Estimates for ideal, clean interfaces

formula; method; work of separation per unit area [J m⁻²]
HoRh(111) [Pm-3m]/PdHg(110) [P4/mmm] interface; ML-r²SCAN+rVV10; 2.6